{"compound": "YPaO4", "space_group": "I41/amd", "system": "N on O's site", "method": "an ML model of the study of a defect (r2SCAN, against HSE06's band edges)", "remark": "further charges may be stable", "mid-gap defect formation energy in the most favourable chemical-potential limit [eV]": 1.60}
{"compound": "hexagonal AuPt₅P", "space_group": "#189", "method": "ML-r2SCAN", "plasma energy ħω_p [eV]": 4.78}
{"compound": "amorphous Si80Mg20 oxynitride with 50% N", "method": "ML-r2SCAN+rVV10", "remark": "a learned potential made the glass", "ΔE_form [eV per atom]": -1.96}
{"compound": "tetragonal BeMgO₂", "space_group": "#122", "method": "ML-HSE06", "high-frequency dielectric constant": 2.83}
{"compound": "monoclinic Mo₂Ca₃O₇", "space_group": "#9", "method": "ML-r2SCAN+U", "effective mass of electrons [m_0]": 5.7}
{"compound": "V(110) on Pt2Si(100) (ThH2 structure)", "method": "ML-r2SCAN+rVV10", "remark": "this method failed a lab check", "ideal work of separation [J m⁻²]": 4.52}
{"compound": "Tl(0001) contact to single-layer PbI₂", "method": "ML-r2SCAN+rVV10", "unrelaxed separation energy per unit area [J m⁻²]": 0.27}
{"compound": "triclinic Hf₃Th₇O₂₀", "space_group": "#1", "method": "ML-r2SCAN", "effective mass of electrons [m_0]": 3.5}
{"compound": "amorphous Si28Ge10Se50Te12", "method": "ML-r2SCAN+rVV10", "remark": "a learned potential made the glass", "mass density [g/cc]": 3.70}
{"compound": "tetragonal MnTl₂GeSe₄(201) surface", "space_group": "#121", "system": "from the bulk band edges", "method": "ML-r2SCAN+rVV10", "E_vac − E_VBM [eV]": 4.87}
{"compound": "interface of In₀.₂₅Ga₀.₇₅As₀.₇₅Sb₀.₂₅ with Al₀.₅Ga₀.₅As₀.₂₅Sb₀.₇₅, (001) orientation, at the in-plane lattice constant of InP", "method": "ML-HSE06 + SOC", "remark": "this method failed a lab check", "valence-band edge of In₀.₂₅Ga₀.₇₅As₀.₇₅Sb₀.₂₅ above that of Al₀.₅Ga₀.₅As₀.₂₅Sb₀.₇₅ [eV]": -0.17}
{"compound": "monoclinic W₉In₆MgN₁₄", "space_group": "#5", "method": "ML-r2SCAN+rVV10", "plasma energy ħω_p [eV]": 2.67}
{"compound": "trigonal BiGdS₄", "space_group": "#151", "method": "ML-HSE06", "high-frequency dielectric constant": 8.3}
{"compound": "orthorhombic Mg₂P", "space_group": "#62", "system": "Mg and P on each other's sites, charge: 0", "method": "ML-r2SCAN", "formation energy of a close antisite pair [eV]": 2.53}
{"compound": "monoclinic AsTeO(10-2) surface", "space_group": "#12", "method": "ML-r2SCAN+rVV10", "E_vac − E_VBM [eV]": 4.89}
{"compound": "P-6m2 InSe(0001) grown on Fd-3m Si(100)", "method": "ML-r2SCAN+rVV10", "remark": "this method failed a lab check", "ideal work of separation [J m⁻²]": 0.67}
{"compound": "tetragonal Zr₂LiGe₂(221) surface", "space_group": "#127", "method": "ML-RPBE", "RPBE Ead(CO) [eV]": -1.93}
{"compound": "hexagonal CaGe₃Te₄", "space_group": "#190", "method": "ML-r2SCAN", "formation energy per atom [eV per atom]": -0.43}
{"compound": "cubic NiCo₃N(210) surface", "space_group": "#221", "method": "ML-r2SCAN", "surface energy per unit area [J m⁻²]": 2.07}
{"compound": "Fm-3m Pt(111) on F-43m LiAlGe(110)", "method": "ML-r2SCAN+rVV10", "remark": "this method failed a lab check", "ideal work of separation [J m⁻²]": 3.50}
{"compound": "monoclinic NaCa(SO₄)F·2H₂O", "space_group": "#11", "method": "ML-HSE06", "predicted bandgap [eV]": 7.43}
{"compound": "amorphous Si46Ga12Te42", "method": "ML-r2SCAN+rVV10", "remark": "a learned potential made the glass", "mass density [g/cc]": 4.25}
{"compound": "orthorhombic Bi₂Cd₂Al₂Li₂Se₉(011) surface", "space_group": "#20", "method": "an ML model of the study of adsorption in HSE06+D4 (starting from r2SCAN+rVV10's structures)", "ΔE_ads of O (HSE06-D4) [eV]": 0.97}
{"compound": "trigonal IrMnCsH₆(0001) surface", "space_group": "#149", "method": "ML-r2SCAN+rVV10", "E_vac − E_VBM [eV]": 2.23}
{"compound": "orthorhombic Zn₆V₁₀Y₅Ge₃(001) surface", "space_group": "#71", "method": "ML-r2SCAN", "surface energy per unit area [J m⁻²]": 1.31}
{"compound": "P2₁/c Ca₃WO₆(010) grown on Pmc2₁ InGaN₂(100) [wurtzite (11-20)]", "method": "ML-r2SCAN+rVV10", "remark": "this method failed a lab check", "ideal work of separation [J m⁻²]": 2.20}
{"compound": "monoclinic SnAgYS₃", "space_group": "#12", "method": "ML-r2SCAN", "hole effective mass mh* [m_0]": 0.47}
{"compound": "a-Hf₂₅.₇Si₅.₃Nb₂O₆₇", "method": "ML-r2SCAN+rVV10", "remark": "a learned potential made the glass", "mass density [g/cc]": 7.97}
{"compound": "amorphous antimony-selenium (28 at.% Sb and 72 at.% Se)", "method": "an ML model of a learned potential", "mass density [g/cc]": 5.04}
{"compound": "Sr2Sm3Al3Ir3", "space_group": "Cmcm", "method": "ML-r2SCAN+rVV10", "remark": "4f levels left out", "predicted bandgap [eV]": 0.00}
{"compound": "interface of Sr₀.₅Pb₀.₅TiO₃ with Ba₀.₅Ca₀.₅Sn₀.₇₅Ti₀.₂₅O₃, (001) orientation, at the in-plane lattice constant of AgNbO₃", "method": "an ML model of a dielectric-dependent hybrid + SOC", "remark": "this method failed a lab check", "conduction-band edge of Ba₀.₅Ca₀.₅Sn₀.₇₅Ti₀.₂₅O₃ above that of Sr₀.₅Pb₀.₅TiO₃ [eV]": 1.02}
{"compound": "a-Si₁₈.₅La₁₂.₆Mg₃.₇Sc₂.₂O₆₃", "method": "ML-r2SCAN", "remark": "a learned potential made the glass", "energy of formation per atom [eV per atom]": -3.29}